Machine-learning estimates for real and hypothetical materials (not simulated directly).

ML-r²SCAN run on Mn-doped Co at 500 K finished: grain-boundary segregation free energy ΔG_seg = -0.26 eV
ML-r²SCAN run on Hf in P63/mmc, dilute Co solute finished: enthalpy of dissolution of the solute from its elemental form = 1.07 eV
ML-r²SCAN run on orthorhombic Nb24GaSnBi3Sb3 in Pmmm finished: formation enthalpy = -0.17 eV per atom
ML-r²SCAN run on (11-3) monoclinic Li5AgS3 surface in C2/c finished: ionisation energy = 4.61 eV
ML-r2SCAN+rVV10 run on (201) monoclinic Y6Ir5 surface in C2/m finished: vacuum work function = 3.07 eV
ML-HSE06 with spin–orbit coupling run on In0.25Ga0.75As0.6875Sb0.3125/Al0.125Ga0.875As0.375P0.625 heterostructure on a (001) InP substrate (remark: this method failed a lab check) finished: electron barrier from In0.25Ga0.75As0.6875Sb0.3125 into Al0.125Ga0.875As0.375P0.625 = 0.28 eV
ML-r2SCAN+rVV10 run on Fm-3m SnF3(100) on Pnma CaSnO3(010) (remark: this method failed a lab check) finished: ideal work of separation (W_sep) = 1.24 J/m^2
ML-r2SCAN+U run on (010) orthorhombic CaSeO4 surface in Pnma, from the bulk band edges finished: ionisation energy = 8.32 eV
ML-r2SCAN+rVV10 run on Ni(001) on TaC(110) (rock salt structure) (remark: this method failed a lab check) finished: separation work = 4.75 J/m^2
ML-r²SCAN run on orthorhombic Y2CoC4 in Ibam finished: plasma frequency ωp = 1.98 eV
ML-r2SCAN+rVV10 run on glassy (Zr0.51Hf0.28Si0.21)O2 (remark: a learned potential made the glass) finished: formation energy = -3.52 eV per atom
ML-r²SCAN run on Mo-doped Ti at 700 K finished: grain-boundary segregation free energy ΔG_seg = -0.41 eV
ML-r2SCAN with HSE06 band edges run on monoclinic Zn2MoO4(TeO3) in P21, Cu at the Zn position (CuZn), in the growth that favours it most (remark: further charges may be stable) finished: formation energy with the Fermi level at midgap = 0.29 eV
ML-r²SCAN run on tetragonal Nb2Pd9Zn in P4/mmm finished: K0 = 196 GPa
ML-r²SCAN run on orthorhombic SrLa2ThN4 in Fmm2, at 300 K finished: κL (isotopically pure) = 4.4 W/(m·K)
ML-r2SCAN with HSE06 band edges run on rhombohedral Gd6SeO12 in R-3, Cl at the O position (ClO) (remark: further charges may be stable) finished: transition level ε(+1/0) measured from the VBM = 2.43 eV
ML-r²SCAN run on Ti6Nb3Bi3Ru8Rh4 in R3, Nb and Bi on each other's sites, charge: 0 finished: site-exchange energy for two neighboring atoms = 0.41 eV
ML-r²SCAN run on orthorhombic CsYZnTe3 in Cmcm finished: shear modulus μ = 12.4 GPa
ML-HSE run on triclinic C17H12BrClN2O in P-1 finished: estimated E_gap = 3.38 eV
ML-r²SCAN run on (11-20) hexagonal Os3CRu4 surface in P-6m2 finished: vacuum work function = 4.72 eV
ML-r2SCAN+rVV10 run on bilayer of InTeBr (remark: this method failed a lab check) finished: work of adhesion (Wad) = 0.203 J/m^2
ML-r²SCAN run on VP4/AlP(110) interface finished: energy per unit interface area = 1.32 J/m^2
ML-r²SCAN run on orthorhombic Mg5PdIn6 in Pbca finished: K0 = 52 GPa
ML-r²SCAN run on monoclinic SiAl3 in C2/m finished: electrical resistivity at 300 K = 4.7 μΩ-cm
ML-HSE06 with spin–orbit coupling run on Ga0.375Al0.625As/Hg0.5625Zn0.125Mg0.3125S0.875Se0.125 heterostructure on a (001) GaAs substrate (remark: this method failed a lab check) finished: electron barrier from Al0.625Ga0.375As into Hg0.5625Zn0.125Mg0.3125S0.875Se0.125 = -1.19 eV
ML-HSE06 with spin–orbit coupling run on Ge/Ge0.96875Si0.03125 heterostructure on a (001) AlAs substrate (remark: this method failed a lab check) finished: hole barrier from Ge into Si0.03125Ge0.96875 = 0.02 eV
ML-r2SCAN+rVV10 run on monoclinic ordered ZrMo1.5W0.5O8 in Pm finished: estimated E_gap = 3.09 eV
ML-HSE run on Sr3AlNiPb3O12 in I222 finished: optical permittivity ε_opt = 4.93
ML-r2SCAN+rVV10 run on LiAlP2Se6 in R3, at 300 K finished: κL (isotopically pure) = 2.91 W/(m·K)
ML-r2SCAN+rVV10 with HSE06 band edges run on InSe(0001) [P63/mmc] grown on SiO2(101) [I-42d] finished: hole barrier from InSe into SiO2 = 3.75 eV
ML-r2SCAN with HSE06's shift run on amorphous Sb20Te5S75 (remark: a learned potential made the glass; this method failed a lab check) finished: estimated Tauc optical gap = 1.62 eV
ML-HSE run on Ba2GaSi2O7F in P4bm finished: estimated E_gap = 6.03 eV